Machine-learning estimates, not calculations

[surrogate HSE06] monoclinic HfO2 (space group P21/c), Be_i-Li_i pair (remark: shallow levels aren't counted): transition level below conduction band (+1/-1) = 0.54 eV
[estimated HSE06] bixbyite In2O3, Co interstitial directly beside Si occupying one In site (remark: shallow levels aren't counted): transition level below conduction band (+3/+2) = 0.84 eV